Properties predicted by machine learning for known or invented materials:

[ML-r2SCAN meta-GGA] Zr2VC3 [Immm], neutral C vacancy, C-rich: formation energy = 0.09 eV
[ML-r2SCAN meta-GGA] Zr2Co2Ag [P4/mbm], neutral Co vacancy, Co-rich: formation energy = 0.98 eV
[ML-r2SCAN meta-GGA] Hf3Ta2Co7Si2 [P-6], neutral Ta vacancy, Ta-rich: formation energy = 3.17 eV
[ML-r2SCAN meta-GGA] HfMgTiZnN4 [P21], neutral N vacancy, N-rich: formation energy = 3.55 eV
[ML-r2SCAN meta-GGA] Ca2ZnBP3 [Cmce], neutral Ca vacancy, Ca-rich: formation energy = 4.62 eV
[ML-r2SCAN meta-GGA] CoAs2Ru7 [Fm-3m], neutral Ru vacancy, Ru-rich: formation energy = 0.65 eV
[ML-r2SCAN meta-GGA] LaAlSi3 [I4mm], neutral La vacancy, La-rich: formation energy = 3.17 eV
[ML-r2SCAN meta-GGA] PbSnTeSe [R3m], neutral Se vacancy, Se-rich: formation energy = 2.46 eV
[ML-r2SCAN meta-GGA] L21 Ni2MnIn, neutral Ni vacancy, Ni-rich: formation energy = 0.51 eV
[ML-r2SCAN meta-GGA] Ca2NiPt3Ga4 [P-4m2], neutral Ga vacancy, Ga-rich: formation energy = 1.57 eV
[ML-r²SCAN+rVV10] Mn4CoPdS8 [Im-3m], neutral Co vacancy, Co-rich: formation energy = 1.85 eV
[ML-r²SCAN+rVV10] Zn5Al2Te8 [I-4m2], neutral Te vacancy, Te-rich: formation energy = 2.90 eV
[ML-r2SCAN meta-GGA] Au4ZnAl [C2/c], neutral Au vacancy, Au-rich: formation energy = 0.48 eV
[ML-r2SCAN meta-GGA] MgRhGa [I4mm], neutral Mg vacancy, Mg-rich: formation energy = 0.98 eV
[ML-r2SCAN meta-GGA] YZrAs2 [R-3m], neutral Y vacancy, Y-rich: formation energy = 3.66 eV
[ML-r2SCAN meta-GGA] Re3O [P-31c], neutral O vacancy, O-rich: formation energy = 3.20 eV